{"compound": "(0001) H₂₀C₂₈I₃N₁₃ surface", "space_group": "P-3, trigonal", "system": "from the bulk band edges", "method": "ML-DFT (r2SCAN)", "IP [eV]": 5.12}
{"compound": "(010) Ca₂Sb₂O₇ surface", "space_group": "Cmc2₁, orthorhombic", "system": "from the bulk band edges", "method": "ML-DFT (r2SCAN)", "IP [eV]": 7.15}